Predictions of a model fitted to DFT for known or invented materials.

Ge₃Pt₄Y₂ (Cmce), (131)-oriented surface by ML-r²SCAN => meta-GGA (r2SCAN) adsorption energy for *H -0.45 eV
GeLa₂O₄Se (Pbcm) by ML-HSE06 => optical permittivity ε_opt 4.83